amorphous Ge54Sc46 oxide by ML-r2SCAN meta-GGA (remark: a learned potential made the glass) => energy of formation per atom -2.73 eV atom⁻¹
amorphous Mg52La37Ta11 oxide by ML-r2SCAN meta-GGA (remark: a learned potential made the glass) => energy of formation per atom -3.13 eV atom⁻¹
amorphous Sb oxynitride with 35% N by ML-r2SCAN meta-GGA (remark: a learned potential made the glass) => energy of formation per atom -1.12 eV atom⁻¹
amorphous As44Sr29Th27 oxide by ML-r2SCAN meta-GGA (remark: a learned potential made the glass) => energy of formation per atom -2.74 eV atom⁻¹
amorphous 57.5SrO–14.9Al2O3–27.6SiO2 (mol%) by ML-r2SCAN meta-GGA (remark: a learned potential made the glass) => energy of formation per atom -3.19 eV atom⁻¹
amorphous La41Si39Al13Ti7 oxide by ML-r2SCAN meta-GGA (remark: a learned potential made the glass) => energy of formation per atom -3.34 eV atom⁻¹
amorphous Al0.5Si0.5O1.548N0.135 by ML-r2SCAN meta-GGA (remark: a learned potential made the glass) => energy of formation per atom -2.82 eV atom⁻¹
amorphous As28Ge12Te60 by ML-r2SCAN+D3 (remark: a learned potential made the glass) => energy of formation per atom 0.10 eV atom⁻¹
amorphous 35Ta2O5–27.6Y2O3–37.4SiO2 (mol%) by ML-r2SCAN meta-GGA (remark: a learned potential made the glass) => energy of formation per atom -3.23 eV atom⁻¹
amorphous Sb77Ti23 oxynitride with 20% N by ML-r2SCAN meta-GGA (remark: a learned potential made the glass) => energy of formation per atom -1.68 eV atom⁻¹
amorphous As36Ga10Se54 by ML-r2SCAN+D3 (remark: a learned potential made the glass) => energy of formation per atom -0.15 eV atom⁻¹
amorphous In60Se40 by ML-r2SCAN+D3 (remark: a learned potential made the glass) => energy of formation per atom -0.51 eV atom⁻¹
amorphous Si13Se79Te8 by ML-r2SCAN+D3 (remark: a learned potential made the glass) => energy of formation per atom -0.09 eV atom⁻¹
amorphous Ge19Si8Te53Se20 by ML-r2SCAN+D3 (remark: a learned potential made the glass) => energy of formation per atom -0.03 eV atom⁻¹
amorphous Si56Mg44 oxide by ML-r2SCAN meta-GGA (remark: a learned potential made the glass) => energy of formation per atom -2.92 eV atom⁻¹
amorphous Ge11As10S79 by ML-r2SCAN+D3 (remark: a learned potential made the glass) => energy of formation per atom -0.07 eV atom⁻¹
amorphous 31.6Al2O3–59.2MgO–9.2TiO2 (mol%) by ML-r2SCAN meta-GGA (remark: a learned potential made the glass) => energy of formation per atom -3.01 eV atom⁻¹
amorphous Si14Se67S19 by ML-r2SCAN+D3 (remark: a learned potential made the glass) => energy of formation per atom -0.13 eV atom⁻¹
amorphous Si75La18Mg7 oxide by ML-r2SCAN meta-GGA (remark: a learned potential made the glass) => energy of formation per atom -3.07 eV atom⁻¹
amorphous As50Ge18S13Te19 by ML-r2SCAN+D3 (remark: a learned potential made the glass) => energy of formation per atom 0.06 eV atom⁻¹
amorphous 39.9La2O3–55.1SiO2–5.1Y2O3 (mol%) by ML-r2SCAN meta-GGA (remark: a learned potential made the glass) => energy of formation per atom -3.47 eV atom⁻¹
amorphous 71SiO2–23.9La2O3–5.2Ta2O5 (mol%) by ML-r2SCAN meta-GGA (remark: a learned potential made the glass) => energy of formation per atom -3.25 eV atom⁻¹
amorphous GaO1.091N0.273 by ML-r2SCAN meta-GGA (remark: a learned potential made the glass) => energy of formation per atom -1.90 eV atom⁻¹
amorphous Si74Sr17La9 oxide by ML-r2SCAN meta-GGA (remark: a learned potential made the glass) => energy of formation per atom -3.07 eV atom⁻¹